Estimated by a model fitted to DFT

With ML-estimated HSE06, we obtain for Cd on Si's site next to Hf on Si's site in HfSiO4 (space group I41/amd) a complex binding energy for total charge -3 of -0.43 eV.
Calculations on Li on Ga's site next to interstitial Cr in β-Ga2O3 with ML-predicted HSE06 (remark: shallow levels aren't counted) yield a ε(+3/+2) above the valence band maximum of 0.39 eV.
Calculations on the N interstitial with a single Li atom replacing Hf as its nearest neighbour in Hf0.5Zr0.5O2 in hafnia's polar orthorhombic form, with Hf and Zr in alternate (001) planes with estimated HSE06 yield a neutral-state association energy of 4.64 eV.
With estimated HSE06, we obtain for Hf on In's site next to Y on In's site in bixbyite In2O3 a binding energy (positive if they attract) (Hf_In(+1) + Y_In(0) → Hf_In–Y_In(+1)) of 0.07 eV.
With ML-HSE06, we obtain for Si on O's site next to Ta on Zn's site in wurtzite ZnO a pair binding energy at total charge +1 of 0.7 eV.
With ML-estimated HSE06, we obtain for an aluminum atom occupying a hafnium site paired with a missing hafnium atom in polar orthorhombic HfO2 (remark: shallow levels aren't counted) a transition level above valence band (-3/-5) of 2.24 eV.
With ML-HSE06, we obtain for the nearest-neighbour pair of Zr on the Mo sublattice and W on the Mo sublattice in 2H-MoS2 (space group P63/mmc) a binding energy of the complex formed via W_Mo(0) + Zr_Mo(-2) → W_Mo–Zr_Mo(-2) of -0.13 eV.
Calculations on iron in place of one scandium atom paired with interstitial cobalt in bixbyite Sc2O3 with surrogate HSE06 (remark: shallow levels aren't counted) yield a position of the -1/-2 level above the VBM of 5.25 eV.
With surrogate HSE06, we obtain for antimony substituting for gallium beside gallium at a phosphorus site in zinc-blende GaP a binding energy of the complex formed via Ga_P(-2) + Sb_Ga(0) → Ga_P–Sb_Ga(-2) of 0.95 eV.
With estimated HSE06, we obtain for the nearest-neighbour pair of Li substituting for Ge and a single N atom replacing O in quartz-type GeO2 (remark: shallow levels aren't counted) a thermodynamic charge transition level (-2/-3) from the valence band of 4.67 eV.
With estimated HSE06, we obtain for a Fe atom occupying a B site beside a C_N substitution in c-BN a binding energy when E_F lies at the conduction band's bottom of -1.09 eV.
With ML-predicted HSE06, we obtain for the Cl_O-Sn_Al complex in θ-Al2O3 (remark: shallow levels aren't counted) a transition level above valence band (+2/0) of 4.22 eV.
With surrogate HSE06, we obtain for the Sb_Ge-Co_i pair in zinc-blende SiGe (an ordered alloy) a binding energy (positive if they attract) (Sb_Ge(+1) + Co_i(+1) → Sb_Ge–Co_i(+2)) of -0.34 eV.
With ML-estimated HSE06, we obtain for Fe substituting for Zn paired with a Si atom occupying an In site in InGaZnO4 (space group P2/m) (an ordered alloy) a binding energy (positive if they attract) (between neutral defects) of 0.11 eV.
Calculations on Lu on Zr's site next to interstitial Fe in ZrSiO4 (space group I41/amd) with surrogate HSE06 yield a pair binding energy (Lu_Zr(-1) + Fe_i(0) → Lu_Zr–Fe_i(-1)) of 0.22 eV.
Calculations on As on Si's site next to S on C's site in 4H-SiC with surrogate HSE06 yield a binding energy (attraction positive) for As_Si(+1) + S_C(+1) → As_Si–S_C(+2) of -0.21 eV.
With ML-r2SCAN, we obtain for substitutional Ag on the N sublattice diffusing with a N vacancy in rock-salt ZrN a migration barrier of 3.67 eV.
Calculations on a vanadium interstitial defect neighboring zirconium at the aluminum position in wurtzite aluminum nitride with surrogate DFT-HSE06 yield a binding energy for Zr$_\text{Al}$[+] + vanadium$_\text{i}$[3+] → (Zr$_\text{Al}$–vanadium$_\text{i}$)[4+] (isolated defects minus complex) of -1.39 eV.
With estimated HSE06, we obtain for the H_i-K_i complex in zinc-blende InP (space group F-43m) a binding energy of the pair in charge state 0 of 0.68 eV.
With estimated HSE06, we obtain for the first-neighbour pair formed by the Ag-on-Si substitution and Zn occupying one Si site in silicon (remark: shallow levels aren't counted) a +1/0 level, VBM-referenced of 0.09 eV.
With estimated HSE06, we obtain for Ga at a site normally held by Ge directly beside the Mn_i defect in germanium a neutral binding energy of 1.13 eV.
With ML-predicted HSE06, we obtain for Cd on Si's site next to a vacancy of O in α-quartz SiO2 (remark: shallow levels aren't counted) a position of the -1/-2 level above the VBM of 5.13 eV.
With ML-HSE06, we obtain for the C_N-Ca_Ga pair in wurtzite GaN a binding energy for E_F pinned at the conduction band's bottom of -1.16 eV.
With ML-r2SCAN, we obtain for Al-site Li with an adjacent Al vacancy in Al (fcc) a diffusion barrier of 0.78 eV.